Estimated by a model fitted to DFT

Compound	Space group	Case	Functional	Remark	Result
monoclinic ZrO2	P21/c	F–P complex (F_i–P_Zr)	estimated HSE	-	complex binding energy (positive if bound) for (P_Zr-F_i)⁺¹ from P_Zr⁺¹ + F_i⁰ 0.6 eV
monoclinic HfO2	-	O–Co complex (O_i–Co_i)	ML-HSE	-	complex binding energy (positive if bound) for (Co_i-O_i)⁺¹ from Co_i⁺¹ + O_i⁰ 1.32 eV
sphalerite ZnSe	-	Zr–Al complex (ZrZn–AlZn)	estimated HSE	shallow levels aren't counted	(+2/+1) double donor level above the valence band 1.53 eV
α-quartz SiO2	-	O–Sc complex (O_i–Sc_Si)	ML-HSE	shallow levels aren't counted	(0/-1) acceptor level above the valence band 2.76 eV
fluorite-type CaF2	Fm-3m	migration of the Si interstitial, q=+4	estimated HSE	-	migration barrier 2.41 eV
zinc-blende GaAs	F-43m	Y on Ga's site next to interstitial H	surrogate HSE	shallow levels aren't counted	(+1/-1) transition level above the valence band 0.88 eV
beta-Si3N4	-	C–O complex (C_i–O_N)	ML-predicted HSE	shallow levels aren't counted	(+2/+1) double donor level above the valence band 0.62 eV
zincblende ZnS	-	Cu–Se complex (Cu_i–Se_S)	ML-predicted HSE	-	complex binding energy (positive if bound) for (Se_S-Cu_i)⁺² from Se_S⁰ + Cu_i⁺² 0.08 eV
diamond-cubic Ge	Fd-3m	Te–S complex (TeGe–SGe)	ML-predicted HSE	shallow levels aren't counted	(+2/0) transition level above the valence band 0.65 eV
monoclinic Ga2O3	-	Na–Re complex (Na_i–Re_Ga)	surrogate HSE	shallow levels aren't counted	(+3/+2) triple donor level above the valence band 2.12 eV
corundum Al2O3	R-3c	Al-vacancy-assisted migration of Al-site Nb, q=-1	estimated r²SCAN	-	migration barrier 2.78 eV
ordered Hf0.5Zr0.5O2	Pc	Mn–Ta complex (Mn_i–Ta_Hf), alloy in an ordered configuration	surrogate HSE	-	complex binding energy (positive if bound) for (Ta_Hf-Mn_i)⁺² from Ta_Hf⁺¹ + Mn_i⁺¹ 0.22 eV
wurtzite AlN	P63mc	Ge–Ga complex (GeAl–GaN)	ML-HSE	shallow levels aren't counted	(+3/+2) triple donor level above the valence band 0.92 eV
MgO	Fm-3m	interstitial C next to interstitial K	ML-HSE	shallow levels aren't counted	(+5/+3) transition level above the valence band 1.14 eV
3C-SiC	-	N–Lu complex (NSi–LuSi)	ML-predicted HSE	-	complex binding energy (positive if bound) for neutral pair from neutral constituents 2.64 eV
Si2N2O	Cmc21	Mg on Si's site next to interstitial H	ML-HSE	-	complex binding energy (positive if bound) for neutral pair from neutral constituents 5.03 eV
rutile TiO2	P42/mnm	Ga on Ti's site next to In on Ti's site	ML-predicted HSE	-	complex binding energy (positive if bound) for neutral pair from neutral constituents 0.51 eV
2H-WSe2	P63/mmc	Mo on W's site next to Zr on W's site	ML-HSE	-	complex binding energy (positive if bound) for Fermi energy at the conduction band edge -0.15 eV
α-quartz GeO2	-	Na–Hf complex (Na_i–Hf_Ge)	ML-estimated HSE	-	complex binding energy (positive if bound) for (Hf_Ge-Na_i)⁻¹ from Hf_Ge⁰ + Na_i⁻¹ 0.59 eV
zincblende GaSb	F-43m	migration of the S interstitial, q=0	ML-estimated r²SCAN	-	migration barrier 0.86 eV
rutile SnO2	-	Sn–Sb complex (Sn_i–Sb_Sn)	estimated HSE	-	complex binding energy (positive if bound) for (Sb_Sn-Sn_i)⁺⁵ from Sb_Sn⁺¹ + Sn_i⁺⁴ -1.56 eV
diamond cubic Si	Fd-3m	Sb on Si's site next to interstitial Mn	surrogate HSE	-	complex binding energy (positive if bound) for Fermi energy at mid-gap -0.22 eV
Cu2O	Pn-3m	Ge on Cu's site next to Sn on Cu's site	ML-HSE	-	complex binding energy (positive if bound) for (Ge_Cu-Sn_Cu)⁺¹ from Ge_Cu⁰ + Sn_Cu⁺¹ 0.17 eV
zincblende GaP	F-43m	P-vacancy-assisted migration of P-site N, q=+1	ML-predicted HSE	-	migration barrier 2.76 eV
hexagonal GaN	-	complex of interstitial vanadium and C on the N site	ML-predicted HSE	shallow levels aren't counted	(+2/+1) double donor level below the conduction band 1.23 eV
LaAlO3	R-3c	vanadium migration by the interstitial mechanism, rhombohedral, charge 0	ML-predicted r²SCAN	-	migration barrier 1.8 eV
zinc-blende SiGe	F-43m	Ga on Ge's site next to O on Ge's site, an ordered alloy	estimated HSE	shallow levels aren't counted	(+1/0) donor level above the valence band 0.58 eV
cubic In2O3	-	Na–Be complex (NaIn–BeIn)	ML-predicted HSE	-	complex binding energy (positive if bound) for neutral pair from neutral constituents 1.68 eV
bixbyite Sc2O3	Ia-3	O-vacancy-assisted migration of O-site S, q=+2	surrogate r²SCAN	-	migration barrier 1.98 eV
YF3	Pnma	Ge migration by the interstitial mechanism, orthorhombic, charge -2	ML-r²SCAN	-	migration barrier 0.96 eV
alpha-SnO	P4/nmm	N–Be complex (N_i–Be_Sn)	ML-HSE	-	complex binding energy (positive if bound) for (Be_Sn-N_i)⁺¹ from Be_Sn⁰ + N_i⁺¹ 1.03 eV
Mo	Im-3m	B migration by the vacancy mechanism, bcc, on Mo's site, paired with a vacancy of Mo	estimated r²SCAN	-	migration barrier 1.4 eV